Approximate values from a learned model

Compound & Space group & System & Method & Result \\
\hline
CeSCl & P4/nmm & at 300 K & ML-r2SCAN+rVV10 & isotopically pure lattice thermal conductivity 4 W/(m K) \\
La$_3$Mg$_2$Sc$_9$Ge$_4$S$_{28}$ & P2$_1$/m & T = 300 K & ML-r2SCAN+rVV10 & isotopically pure lattice thermal conductivity 1.5 W/(m K) \\
CsAuO & I4/mmm & T = 300 K & ML-r2SCAN+rVV10 & isotopically pure lattice thermal conductivity 1.6 W/(m K) \\
Ta$_9$Pt$_8$PdGa$_2$Ge$_7$ & Imm2 & - & ML-r2SCAN & mean lattice thermal conductivity with one isotope of each element at 300 K by the Boltzmann equation in r2SCAN 16 W/(m K) \\
RbKMg$_2$Bi$_2$ & P4mm & T = 300 K & ML-r2SCAN+rVV10 & isotopically pure lattice thermal conductivity 2.2 W/(m K) \\
Gd$_2$GeO$_5$ & Pnma & - & ML-r2SCAN & mean lattice thermal conductivity with one isotope of each element at 300 K by the Boltzmann equation in r2SCAN 7 W/(m K) \\
KRb7Te4Cl24 & P1 & temp. 300 K & ML-r2SCAN+rVV10 & isotopically pure lattice thermal conductivity 0.30 W/(m K) \\
Y4AgBiS8 & R3m & at 300 K & ML-r2SCAN+rVV10 & isotopically pure lattice thermal conductivity 1.8 W/(m K) \\
Na$_3$Y$_2$(BO$_3$)$_3$ & P2$_1$2$_1$2$_1$ & T = 300 K & ML-r2SCAN & isotopically pure lattice thermal conductivity 1.2 W/(m K) \\
Ca$_6$TiS$_8$ & Fm-3m & - & ML-r2SCAN & mean lattice thermal conductivity with one isotope of each element at 300 K by the Boltzmann equation in r2SCAN 5 W/(m K) \\
SnCaSi4O10 & P4/ncc & temp. 300 K & ML-r2SCAN+U & isotopically pure lattice thermal conductivity 1.6 W/(m K) \\
ZnCr2Te3 & Cc & temperature: 300 & ML-r2SCAN+rVV10 & mean lattice thermal conductivity with one isotope of each element at 300 K by the Boltzmann equation in r2SCAN 4 W/(m K) \\
V$_4$TiBr$_4$ & P-31m & T = 300 K & ML-r2SCAN+rVV10 & isotopically pure lattice thermal conductivity 6 W/(m K) \\
C$_{12}$H$_{14}$O$_3$ & P-1 & - & ML-r2SCAN & mean lattice thermal conductivity with one isotope of each element at 300 K by the Boltzmann equation in r2SCAN 1.5 W/(m K) \\
RbNiF$_5$ & P2$_1$ & - & ML-r2SCAN & mean lattice thermal conductivity with one isotope of each element at 300 K by the Boltzmann equation in r2SCAN 0.8 W/(m K) \\
Mg$_2$BaSe$_3$ & Imm2 & temperature: 300 & ML-r2SCAN & mean lattice thermal conductivity with one isotope of each element at 300 K by the Boltzmann equation in r2SCAN 2.6 W/(m K) \\
Cd$_2$Si$_2$NP$_3$ & C2 & T = 300 K & ML-r2SCAN & isotopically pure lattice thermal conductivity 11 W/(m K) \\
sodium bismuth sulfide (NaBiS$_2$) & Fd-3m & T = 300 K & ML-r2SCAN+rVV10 & isotopically pure lattice thermal conductivity 1.7 W/(m K) \\
CaZnSi$_2$O$_6$ & C2/c & - & ML-r2SCAN & mean lattice thermal conductivity with one isotope of each element at 300 K by the Boltzmann equation in r2SCAN 5 W/(m K) \\
KSnPS$_4$ & P2$_1$/c & T = 300 K & ML-r2SCAN & isotopically pure lattice thermal conductivity 0.4 W/(m K) \\
Ca3Ge2P2C2 & P21/c & at 300 K & ML-r2SCAN & isotopically pure lattice thermal conductivity 2.5 W/(m K) \\
Nd$_2$Ge$_3$O$_9$ & P6$_3$/m & T = 300 K & ML-r2SCAN & isotopically pure lattice thermal conductivity 1.8 W/(m K) \\
MgGaAlS$_4$ & P2$_1$/c & T = 300 K & ML-r2SCAN+rVV10 & isotopically pure lattice thermal conductivity 7 W/(m K) \\
LiSc5S8 & F-43m & at 300 K & ML-r2SCAN+rVV10 & isotopically pure lattice thermal conductivity 6 W/(m K) \\
Na$_2$PaMn$_2$TeCl$_8$ & P2$_1$ & T = 300 K & ML-r2SCAN+rVV10 & isotopically pure lattice thermal conductivity 0.6 W/(m K) \\
MgCoF$_5$ & C2/c & T = 300 K & ML-r2SCAN & isotopically pure lattice thermal conductivity 3 W/(m K) \\
MgZnO2 & P-4m2 & - & ML-r2SCAN+rVV10 & mean lattice thermal conductivity with one isotope of each element at 300 K by the Boltzmann equation in r2SCAN 43 W/(m K) \\
La$_2$ScGaS$_6$ & I-4m2 & T = 300 K & ML-r2SCAN & isotopically pure lattice thermal conductivity 2.3 W/(m K) \\
americium dibromide (AmBr$_2$) & P2$_1$/c & T = 300 K & ML-r2SCAN+rVV10 & isotopically pure lattice thermal conductivity 0.6 W/(m K) \\
In2TeSe4 & I4/m & - & ML-r2SCAN & mean lattice thermal conductivity with one isotope of each element at 300 K by the Boltzmann equation in r2SCAN 3.0 W/(m K) \\
Sr2In2CuAgTe3Se3 & P21/m, no. 11 & temperature: 300 & ML-r2SCAN+rVV10 & mean lattice thermal conductivity with one isotope of each element at 300 K by the Boltzmann equation in r2SCAN 0.6 W/(m K) \\
GeSeS & I212121 & temperature: 300 & ML-r2SCAN & mean lattice thermal conductivity with one isotope of each element at 300 K by the Boltzmann equation in r2SCAN 5 W/(m K) \\